Estimates, from a fitted model

# ML-estimated melting point [K]; ML-estimated Debye temperature [K]; ML-estimated formation enthalpy [eV atom⁻¹]; ML-estimated linear thermal expansion coefficient [10⁻⁶/K]
Cs2Sn(AsS3)2 is 790 175 -0.72 26.4
CdSiSb2 (I-42d) is 820 224 -0.03 6.1
CuBiTiS4 is 1100 252 -0.82 13.7
As0.39V1.61F3 (R-3c) is 1400 384 -2.77 14.7
PrHoO3 is 2400 401 -3.83 9.1
Rb2CaSi5O12 is 1500 468 -3.09 11.8
Ba8Ga4SiPdO17 is 1800 327 -2.77 11.2
SnCl4 is 290 135 -1.07 28.6
SrNa2Mg(SbO4)2 is 1600 464 -2.27 13.1
Cd0.25Ca0.75O is 2400 530 -2.81 12.9
Sr2SO5 is 1600 364 -2.70 15.8
Ge0.8Sn0.2 is 810 309 0.02 6.2
AgSb(PSe3)2 is 770 171 -0.19 16.4
SbF5 (P63/mmc) is 350 222 -2.26 26.5
TmSb3 is 1200 192 -0.58 14.9
ZnHgGeSe4 is 1100 203 -0.47 9.6
GdMg3Be6As7 is 1600 399 -0.59 11.5
Cs2C4O7 is 680 208 -1.59 29.2
Sc2Se3 (Pnma) is 1800 293 -1.90 12.4
Al7Ru3 is 1900 522 -0.65 9.9
BrO is 270 139 -0.07 47.1
Mg3P3Pr is 1700 397 -1.06 10.9
Rb3PrBr6 is 970 126 -2.12 34.4
Pb0.75Ge0.25 is 500 120 0.11 15.6